Estimates, from a fitted model

# ML-estimated forbidden gap [electron-volts]
Cs2AgBiBr1.2I4.8: 1.99
cubic Al2ZnSe0.6S3.4 (Fd-3m, #227): 3.35
Cs3Dy3Fe2Te9: 0.74
Cd0.41Zn0.59Se (cadmium zinc selenide): 2.17
Zn0.99Y0.01O (zinc yttrium oxide): 3.28
RbSbI2O8: 3.78
RbSbP2S6: 2.85
Ba2ScTe5In: 1.23
Li3SnBrO4: 4.19
Lu2GaAgTe5 (lutetium gallium silver telluride): 0.94
monoclinic CuGaP2S6 (P21/c, #14): 2.48
CdGa2Se0.8S3.2: 3.18
GdBiSSeO: 0.58
TbMgLiO3 (terbium magnesium lithium oxide): 6.07
CuGaTeSe0.92S0.08 (I-42d): 1.46
CuSbPbS2.3Se0.7: 1.12
FeAsS0.7La0.3: 0.16
In2Tb3Se7I: 1.67
PbAlO2I: 3.55
Ni0.9Mg0.1Se (nickel magnesium selenide): 0.58
AgPSe2: 1.89
monoclinic LiSm(AsS3)2 (P21/c, #14): 2.02
Cs2SnI0.54Cl5.46: 3.41
Pr4Ti(SeO)4: 0.42